compound; space group; system; theory; remark; result
MnPd2Li6 (11-20); R-3m, #166; -; ML-BEEF-vdW, on RPBE's structures; -; ΔE_CO* (BEEF-vdW) -1.06 eV
IrO2(110)/monolayer Sb2Te3 junction; -; -; ML-r2SCAN+rVV10; -; work of separation without relaxation 1.44 J/m^2
NaZnPO4; P21/c; Ge on Zn's site; ML-r2SCAN with HSE06 band edges; further charges may be stable; (−/0) CTL above the VBM 5.45 eV
Ga12NaH12; C2/c, #15; -; ML-r²SCAN; -; electron effective mass 0.60 m_e
ZrNbCr2W2; R3; -; ML-r²SCAN; -; estimated bandgap 0.00 eV
Ni(001)/MoO2(−101) stack; -; -; ML-r2SCAN+rVV10; this method failed a lab check; work of interfacial separation per unit area 2.21 J/m^2
Ag2FeScO4; P-3m1; Sc and Fe on each other's sites, charge: 0; ML-r²SCAN; -; energy cost of swapping two nearby atoms 0.09 eV
AuCu3/In2AsP(110); -; -; ML-r²SCAN; -; interfacial energy γ 0.80 J/m^2
HfNb3O; Pm-3m; (100) surface; ML-r²SCAN; -; E_surf 1.81 J/m^2
Bi2PbCs3; P6_3/mmc, #194; neutral Cs vacancy defect, cesium chemical potential at its upper limit; ML-r2SCAN+rVV10; -; formation energy 1.69 eV
Mn5GeSc4 (11-26); R3m, #160; -; ML-PBEsol; -; E_surf 1.92 J/m^2
ZrC/AlGaSb2(110); -; -; ML-r²SCAN; -; interfacial energy γ 0.72 J/m^2